Estimates only: a machine-learned model predicted what each named method would give, and no value below is a calculation or measurement. Some random noise has been added.

Based on ML-estimated HSE06, the pairwise binding energy for the 1NN complex of the Zn interstitial with P at a site normally held by Si in SiGe, ordered as zinc blende (the real alloy is random) (remark: all defects neutral) is estimated at 0.77 eV.
Note that the ML-estimated HSE06 interstitial-to-cluster binding energy for a single Ta interstitial trapped by a dopant-vacancy complex of composition C4V in Ge (Fd-3m) (remark: all defects neutral) is about 5.4 eV.
We consider a single Pt atom replacing Ge paired with B substituting for Ge at nearest-neighbour distance in Ge, for which the ML-estimated HSE06 pairing energy (isolated neutral defects minus neutral pair, positive if bound) is -0.2 eV.
In the case of an interstitial W atom at an interface site in the Ca5Ge3 (relaxed from COD 1525750)/SiGe(001) stack (remark: an idealized interface), the best-site segregation energy from ML-estimated r2SCAN is -0.9 eV.
As for an adsorbed Mn atom and Si at a site normally held by Se side by side in monolayer WSe2, the pair binding strength (energy by which the neutral pair lies below its separate neutral constituents) with ML-estimated HSE06 comes out at 2.3 eV.
We consider the Al interstitial held at a vacant site bordered by one Mg in substitutional positions in germanium, for which the ML-estimated HSE06 sequential binding energy (energy with which the preformed neutral cluster holds one further neutral interstitial) is 3.0 eV.
Within ML-estimated r2SCAN, the segregation energy (dopant energy at the best interface site minus that inside the semiconductor) for Zn at a site normally held by Si at the plane of contact between WGe2 (MoSi2 type) and Si(001) (remark: an idealized interface) comes to -1.46 eV.
Within ML-estimated HSE06, the pair binding energy for a complex of Ba at a site normally held by Ge and one Co atom in an interstitial position at nearest-neighbour separation in SiGe, ordered as zinc blende (the real alloy is random) (remark: all defects neutral) comes to about 2.3 eV.
The ML-estimated HSE06 binding energy (separated minus paired, all defects neutral) for zinc-blende ZnSe with a single N interstitial sitting right next to an interstitial Pt atom is 1.9 eV.
This section concerns the Ca(001)/aluminium diboride-type ScB2(10-11) stack with 2.4e14 atoms/cm² of C between the layers (remark: not checked against measurements), whose relaxed work of adhesion in ML-estimated r2SCAN is 2.1 J/m².
